These calculated values have been blurred a little, so none is exact.

If you need the band offset shift (InAs − GaSb) for B in place of Ga at the interface of InAs on GaSb(001) (0.66×10¹⁴ per cm²), approximate r²SCAN gives -0.01 eV.
What does approximate r²SCAN give for the transition level (0/2-) above Ev of O_P–H_i in cubic gallium phosphide (remark: at or just beyond a band edge in HSE06)? about 2.1 eV.
Estimated barrier to long-range migration in three dimensions for migration of the Li interstitial in zinc-blende ZnS (1+ charge state) (approximate HSE06): about 0.28 eV.
For the AlAs/GaAs(001) heterojunction with an interfacial F interstitial (2D concentration of 0.78×10¹⁴ atoms per cm²), the energy to transfer the dopant from the GaAs interior to the interface at the approximate r²SCAN level of theory is -0.8 eV.
With the approximate HSE06 functional, the E_bind (neutral defects, positive means attraction) for Se_P–Zn_In in zinc-blende indium phosphide works out to about 1.86 eV.
The approximate r²SCAN (VASP, relaxed, cells: 2, spin orbit: False) functional places the n-SBH change for sample 2 of the contact of amorphous Zr0.50Si0.50 on silicon with Si replaced by Sn at plane 4, site 1 (4 Si neighbours) at about -0.09 eV.
This section concerns Al0.625Ga0.375As0.6875P0.3125/AlAs on GaAs(110), whose Ec(AlAs) - Ec(Al0.625Ga0.375As0.6875P0.3125) in approximate HSE06 + spin-orbit coupling is -0.2 eV.
Next is HfSSe on Mo0.25W0.75Se2 (remark: this method failed a lab check: barrier for holes), where approximate r²SCAN+rVV10 with HSE06 band edges puts the Ev(Mo0.25W0.75Se2) - Ev(HfSSe) at about 0.77 eV.
Here the Ev(Zn0.125Cd0.875S0.1875Se0.5Te0.3125) - Ev(CdS0.4375Se0.5625) for Zn0.125Cd0.875S0.1875Se0.5Te0.3125/CdS0.4375Se0.5625 on ZnTe(001) is given by approximate HSE06 + spin-orbit coupling as about 0.59 eV.
For Bi in place of As at the interface of AlAs on GaAs(001) (1.56×10¹⁴ per cm²), the band offset shift (AlAs − GaAs) at the approximate r²SCAN level of theory is 0.01 eV.
